Q: What does ML-r²SCAN give for the (2 1 0) facet of orthorhombic PbHfS3 (Pnma)?
A: The E_vac − E_VBM is 5.8 eV.